Neural-network predictions (not calculations):

[ML-r2SCAN+rVV10] Y₂O₃(110) (Ia3̄)/CuInS₂(101) (I4̄2d), lattice match 2 (remark: this method failed a lab check): work per unit area to separate the interface into two free surfaces = 1.01 J/m2
[ML-r2SCAN+rVV10] Li₂CdTiTe₄(101) slab (I4̄2m, tetragonal): E_vac − E_VBM = 5.36 eV
[ML-r²SCAN] Sr₃O₂ (P3m1, trigonal): heat of formation = -2.32 eV/atom
[ML-r²SCAN] Ca₆Y₂O₉(21̄1̄1) slab (P3̄1m, trigonal), from the bulk band edges: E_vac − E_VBM = 4.64 eV
[ML-r2SCAN+U] BaBiB4O12 (Pm): bulk modulus = 52 GPa
[ML-RPBE] Lu3Cu3V8 (Immm), (001) surface: adsorption energy of atomic chlorine at the GGA-RPBE level = -2.67 eV
[ML-r2SCAN+rVV10] Pt(100) (Fm3̄m)/PbO(100) (Pbcm) (remark: this method failed a lab check): work per unit area to separate the interface into two free surfaces = 1.31 J/m2
[ML-r²SCAN] Ba₄GaW₃N₃O₁₀ (Pbca, orthorhombic) (remark: without LO-TO splitting): highest Γ-point phonon frequency = 1017 cm-1
[ML-PBEsol+U] SrCaNiMoO₆ (P4/mbm, tetragonal) (remark: without LO-TO splitting): highest Γ-point phonon frequency = 829 cm-1
[an ML model of a learned potential] non-crystalline GaGeSiSe (atomic ratio Ga:Ge:Si:Se = 9:6:29:56): mass per unit volume = 3.63 g/cm³
[ML-r²SCAN] PaBeCSb (P4/nmm), (110) surface: work function φ = 3.79 eV
[ML-r2SCAN+rVV10 with HSE06 band edges] film of Cu₃Au(111) on Sr-terminated orthorhombic perovskite-type SrSnO₃(010): electron Schottky barrier = 0.77 eV
[ML-r²SCAN] Na₂CoGeS₄ (Pc, monoclinic): effective mass of a hole (m*_h) = 7.5 mₑ
[ML-HSE06] MgPdZn (Imma, orthorhombic): estimated VBM–CBM gap = 0.00 eV
[ML-HSE06 + spin-orbit coupling] junction between Al₀.₇₅Ga₀.₂₅P₀.₈₁₂₅Sb₀.₁₈₇₅ and Zn₀.₄₃₇₅Cd₀.₃₁₂₅Mg₀.₂₅Se grown on AlAs₀.₈₁₂₅Sb₀.₁₈₇₅(110) (remark: this method failed a lab check): barrier height for electrons going from Al₀.₇₅Ga₀.₂₅P₀.₈₁₂₅Sb₀.₁₈₇₅ to Zn₀.₄₃₇₅Cd₀.₃₁₂₅Mg₀.₂₅Se = -0.21 eV
[ML-r2SCAN+rVV10] CaCu₂SnSe₄(102) slab (I4̄, tetragonal), from the bulk band edges: E_vac − E_VBM = 5.10 eV